Predictions of a model fitted to DFT for possibly hypothetical materials:

CsRbKH3 (#11) was studied in ML-DFT-r2SCAN, where its static ε_r equals 7.5.
TiMo4Cr (#12) was studied in ML-DFT-r2SCAN, where its shear modulus equals 99 GPa.
Cu3Mn2O7 (#186) was studied in ML-DFT-r2SCAN, where its bulk elastic modulus equals 181 GPa.
Within ML-DFT-r2SCAN, the (100) surface plane of YCuAu2 (#59) is found to have a WF of 3.88 eV.
Within ML-DFT-r2SCAN, TlLuS2 (#166) is found to have a high-frequency dielectric constant ε_∞ (r2SCAN) of 6.79.
ordered RaTe0.75Se0.25 (#65) was studied in ML-r2SCAN+rVV10, where its formation energy equals -2.06 eV per atom.
Within ML-r2SCAN+rVV10 with HSE06 band edges, a N dopant on an O site in C14H13Br5O5 (#2) (remark: further charges may be stable) is found to have an E(0/−) - E_VBM of 2.28 eV.
AgMg(110)/Mo2N(100) (anti-anatase structure) was studied in ML-r2SCAN+rVV10 (remark: this method failed a lab check), where its separation work equals 2.29 J/m².
YCu2Al9 (#141) was studied in ML-DFT-r2SCAN, where its free-carrier plasma frequency equals 4.38 eV.
Ba3ZrAl4Ru8W22 (Imm2) was studied in ML-DFT-r2SCAN, where its formation energy equals -0.04 eV per atom.
The (010) surface plane of SrCu(PO4)F (#19) (from the bulk band edges) was studied in ML-DFT-HSE06, where its E_vac − E_VBM equals 7.53 eV.
Fe(110)/In2O3(110) (bixbyite structure) was studied in ML-r2SCAN+rVV10 with HSE06 band edges, where its electron Schottky barrier equals -0.45 eV.
Within ML-r2SCAN+rVV10 with HSE06 band edges, orthorhombic LaGaO3(100) grown on triclinic HfZrO4(001) [baddeleyite (001)] is found to have a hole barrier from LaGaO3 into HfZrO4 of -0.15 eV.
a-Al0.44Si0.26B0.18Mg0.12O0.869N0.468 was studied in ML-r2SCAN+rVV10 (remark: a learned potential made the glass), where its density ρ equals 2.81 g/cm^3.
Within ML-r2SCAN+rVV10, the (11-20) surface plane of LaCd3PSe3 (#160) is found to have an E_vac − E_VBM of 5.36 eV.
Within ML-DFT-r2SCAN, V7Cr6Fe2 (#10) is found to have a formation energy of -0.02 eV per atom.